Machine-learning estimates, not calculations

Os(0001) on top of LaB6(111) (calcium hexaboride type) by estimated r2SCAN+rVV10 (remark: this method has passed no lab check, and failed one on pairs that react) => interfacial work of separation 3.18 J m-2
tetragonal Co2B(101)/orthorhombic FeAl6(001) junction by estimated r2SCAN+rVV10 => interfacial work of separation 4.22 J m-2
Fm-3m PtSn2(111) on P4/mmm MnPt(110) by estimated r2SCAN+rVV10 => interfacial work of separation 2.09 J m-2
cubic Ge(111)/hexagonal InN(10-10) junction by estimated r2SCAN+rVV10 => interfacial work of separation 2.09 J m-2
Pd(111) on N-ended Ta2N(11−21) (ε-Fe2N structure) by estimated r2SCAN+rVV10 (remark: this method has passed no lab check, and failed one on pairs that react) => interfacial work of separation 3.01 J m-2
Cu(001) on top of MgTiO3(10−14) (ilmenite type) by estimated r2SCAN+rVV10 (remark: this method failed a lab check: a work of adhesion's change between two substrates) => interfacial work of separation 1.03 J m-2
cubic RuGe(100)/cubic OsSi(100) junction by estimated r2SCAN+rVV10 => interfacial work of separation 4.93 J m-2
cubic LaRu2(100)/cubic Ti2C(100) junction by estimated r2SCAN+rVV10 => interfacial work of separation 3.56 J m-2